Estimated by a model fitted to DFT

1. GaO<sub>2</sub>H(100) covered by CrO<sub>2</sub>(100): ML-estimated r2SCAN+rVV10 (remark: this method failed a lab check: work of separation) ideal work of separation (W<sub>sep</sub>) 1.68 J m⁻²
2. Cs(100) covered by TmTl(111): ML-estimated r2SCAN+rVV10 ideal work of separation (W<sub>sep</sub>) 0.84 J m⁻²